S<sub>3</sub>Sr (space group P-42<sub>1</sub>m), La-for-S substitution (La<sub>S</sub>); ML-HSE06 (remark: further charges may be stable); (+/0) CTL above the VBM: 1.31 eV
Al<sub>2</sub>Se<sub>3</sub> (space group P3m1), Se monovacancy (V<sub>Se</sub>); ML-DD-RSH-CAM (remark: further charges may be stable); (+/0) CTL above the VBM: 1.33 eV